amorphous hafnium aluminum tin gallium oxide (Al/(Hf+Al+Sn+Ga) = 0.14, Sn/(Hf+Al+Sn+Ga) = 0.09, Ga/(Hf+Al+Sn+Ga) = 0.03) by ML-r2SCAN+rVV10 (remark: a learned potential made the glass) => ΔE_form -3.43 eV per atom
amorphous B30N18H31Si21 at 2.786 g/cm³ by ML-r2SCAN+rVV10 (remark: a learned potential made the glass) => ΔE_form -0.10 eV per atom
amorphous aluminum titanium scandium lanthanum oxide (Ti/(Al+Ti+Sc+La) = 0.35, Sc/(Al+Ti+Sc+La) = 0.14, La/(Al+Ti+Sc+La) = 0.12) by ML-r2SCAN+rVV10 (remark: a learned potential made the glass) => ΔE_form -3.42 eV per atom
amorphous aluminum hafnium tantalum oxide (Hf/(Al+Hf+Ta) = 0.32, Ta/(Al+Hf+Ta) = 0.19) by ML-r2SCAN+rVV10 (remark: a learned potential made the glass) => ΔE_form -3.34 eV per atom
amorphous Fe46Co22Y26Ca6 by ML-DFT (r2SCAN) (remark: a learned potential made the glass) => ΔE_form 0.10 eV per atom
amorphous lanthanum boron zirconium oxide (B/(La+B+Zr) = 0.32, Zr/(La+B+Zr) = 0.09) by ML-r2SCAN+rVV10 (remark: a learned potential made the glass) => ΔE_form -3.46 eV per atom
amorphous SiTaON (22.3 at.% Si, 13.1 at.% Ta, 39.4 at.% O and 25.2 at.% N) by ML-r2SCAN+rVV10 (remark: a learned potential made the glass) => ΔE_form -2.16 eV per atom
amorphous Fe-Co-B (36 at.% Co and 26 at.% B, balance Fe) by ML-DFT (r2SCAN) (remark: a learned potential made the glass) => ΔE_form -0.02 eV per atom
amorphous germanium strontium silicon oxide (Sr/(Ge+Sr+Si) = 0.42, Si/(Ge+Sr+Si) = 0.1) by ML-r2SCAN+rVV10 (remark: a learned potential made the glass) => ΔE_form -2.51 eV per atom
amorphous lanthanum titanium zirconium oxide (Ti/(La+Ti+Zr) = 0.25, Zr/(La+Ti+Zr) = 0.13) by ML-r2SCAN+rVV10 (remark: a learned potential made the glass) => ΔE_form -3.68 eV per atom
amorphous AlMgON (40.5 at.% Al, 1.3 at.% Mg, 50.7 at.% O and 7.6 at.% N) by ML-r2SCAN+rVV10 (remark: a learned potential made the glass) => ΔE_form -2.94 eV per atom
amorphous O-H-In (40 at.% H and 16 at.% In, balance O, ρ = 2.031 g/cm³) by ML-r2SCAN+rVV10 (remark: a learned potential made the glass) => ΔE_form -1.32 eV per atom
amorphous silicon boron aluminum oxide (B/(Si+B+Al) = 0.45, Al/(Si+B+Al) = 0.04) by ML-r2SCAN+rVV10 (remark: a learned potential made the glass) => ΔE_form -2.79 eV per atom
amorphous Te-B-H (28 at.% B and 27 at.% H, balance Te, ρ = 2.152 g/cm³) by ML-r2SCAN+rVV10 (remark: a learned potential made the glass) => ΔE_form 0.16 eV per atom
amorphous W54Ir27Si19 oxynitride with 12% N by ML-r2SCAN+rVV10 (remark: a learned potential made the glass) => ΔE_form -2.04 eV per atom
amorphous Ge-As-Ba (31 at.% As and 29 at.% Ba, balance Ge) by ML-r2SCAN+rVV10 (remark: a learned potential made the glass) => ΔE_form -0.56 eV per atom
amorphous Ti67Lu33 oxide by ML-r2SCAN+rVV10 (remark: a learned potential made the glass) => ΔE_form -3.49 eV per atom
amorphous tantalum aluminum titanium oxide (Al/(Ta+Al+Ti) = 0.32, Ti/(Ta+Al+Ti) = 0.2) by ML-r2SCAN+rVV10 (remark: a learned potential made the glass) => ΔE_form -3.13 eV per atom
amorphous H-Ti-Al-O (32 at.% Ti, 13 at.% Al and 12 at.% O, balance H, ρ = 2.329 g/cm³) by ML-r2SCAN+rVV10 (remark: a learned potential made the glass) => ΔE_form -0.82 eV per atom
amorphous bismuth tellurium oxide (Te/(Bi+Te) = 0.44) by ML-r2SCAN+rVV10 (remark: a learned potential made the glass) => ΔE_form -1.24 eV per atom
amorphous La39Si36Zr25 oxide by ML-r2SCAN+rVV10 (remark: a learned potential made the glass) => ΔE_form -3.50 eV per atom
amorphous Nb-As (8 at.% As, balance Nb) by ML-r2SCAN+rVV10 (remark: a learned potential made the glass) => ΔE_form 0.01 eV per atom
amorphous zinc indium niobium oxide (In/(Zn+In+Nb) = 0.28, Nb/(Zn+In+Nb) = 0.2) by ML-r2SCAN+rVV10 (remark: a learned potential made the glass) => ΔE_form -1.99 eV per atom
amorphous Ge-doped HfO2 (13 cation % Ge) by ML-r2SCAN+rVV10 (remark: a learned potential made the glass) => ΔE_form -3.47 eV per atom
amorphous As55Ge8P11Se26 by ML-r2SCAN+rVV10 (remark: a learned potential made the glass) => ΔE_form 0.05 eV per atom
amorphous Zr-Ta-B-Si (12 at.% Ta, 8 at.% B and 5 at.% Si, balance Zr) by ML-DFT (r2SCAN) (remark: a learned potential made the glass) => ΔE_form -0.03 eV per atom
amorphous B-C-N (37 at.% C and 12 at.% N, balance B, ρ = 2.160 g/cm³) by ML-r2SCAN+rVV10 (remark: a learned potential made the glass) => ΔE_form 0.08 eV per atom
amorphous La-B-Te (32 at.% B and 21 at.% Te, balance La) by ML-r2SCAN+rVV10 (remark: a learned potential made the glass) => ΔE_form -0.83 eV per atom
amorphous silicon boron gallium oxide (B/(Si+B+Ga) = 0.24, Ga/(Si+B+Ga) = 0.15) by ML-r2SCAN+rVV10 (remark: a learned potential made the glass) => ΔE_form -2.72 eV per atom
amorphous La68Si32 oxynitride with 18% N by ML-r2SCAN+rVV10 (remark: a learned potential made the glass) => ΔE_form -3.17 eV per atom
amorphous Ni-P-N (41 at.% P and 8 at.% N, balance Ni) by ML-DFT (r2SCAN) (remark: a learned potential made the glass) => ΔE_form -0.24 eV per atom
amorphous S-Sb-Ge-Se (29 at.% Sb, 18 at.% Ge and 10 at.% Se, balance S) by ML-r2SCAN+rVV10 (remark: a learned potential made the glass) => ΔE_form -0.16 eV per atom